Surrogate-model predictions

| Formula | Symmetry | System | Theory | Remark | Result |
|---|---|---|---|---|---|
| SiO2 | P3221 | interstitial Se diffusion, α-quartz, charge -2 | surrogate HSE06 | - | activation energy for migration 0.8 eV |
| C-type Y2O3 | - | Cl_O-Hf_Y pair | ML-predicted HSE06 | - | energy gain upon Cl_O(0) + Hf_Y(+1) → Cl_O–Hf_Y(+1) 0.41 eV |
| quartz-type GeO2 | - | S at a site normally held by O paired with Si on the Ge sublattice at nearest-neighbour distance | estimated HSE06 | - | charge-conserving binding energy for S_O(+2) + Si_Ge(0) + 2 h⁺ → S_O–Si_Ge(+4) -0.08 eV |
| hafnon (HfSiO4) | - | Mg_Hf-P_Si complex | surrogate HSE06 | shallow levels aren't counted | transition level above valence band (-3/-5) 7.11 eV |
| tetragonal SrTiO3 | - | In occupying one Ti site with the Mn_Sr substitutional defect as its nearest neighbour | ML-estimated HSE06 | - | energy lowering upon pairing, In_Ti(-1) + Mn_Sr(+2) → In_Ti–Mn_Sr(+1) 0.15 eV |
| bixbyite In2O3 | - | single F interstitial and the N_i defect on neighbouring sites | ML-predicted HSE06 | - | charge-neutral pair binding energy 1.84 eV |
| monoclinic HfO2 | - | nearest-neighbor pair of Y in place of one Hf atom and Te at an O site | ML-predicted HSE06 | - | binding energy of the complex formed via Te_O(+8) + Y_Hf(-1) → Te_O–Y_Hf(+7) 2.02 eV |
| YOF | - | interstitial Na atoms in the +1 charge state, rhombohedral | estimated r2SCAN | - | long-range migration barrier 1.97 eV |
| anatase TiO2 | - | interstitial H next to interstitial Li | ML-estimated HSE06 | - | binding energy for E_F pinned at mid-gap -0.02 eV |
| CaF2 | - | vacancy-mediated N_F (V_F partner) with charge +1, fluorite-type | ML-predicted r2SCAN | - | migration barrier 1.17 eV |
| ZrO2 | P42/nmc | Sn interstitial with charge +4, tetragonal | estimated r2SCAN | - | kinetic barrier to long-range diffusion 2.61 eV |
| SiC | - | Nb on Si moving with a neighbouring V_Si carrying total charge 0, 3C | ML-r2SCAN | - | long-range migration barrier 4.5 eV |